Estimates from a network trained on simulations for possibly hypothetical materials (not first-principles results):

Calculations on CuRh2S4 in C2/m with ML-r2SCAN meta-GGA yield a largest atomic moment of 0.288 μB.
Calculations on skutterudite Ru4SrSb12 with ML-r2SCAN meta-GGA yield a largest atomic moment of 0.173 μB.
With ML-r2SCAN+U, we obtain for Ni3Co3Ga3TiO13 in P21/c, No. 14 a largest atomic moment of 2.46 μB.
Calculations on In5CoMn4 in P4/m, No. 83 with ML-r2SCAN meta-GGA yield a largest atomic moment of 3.9 μB.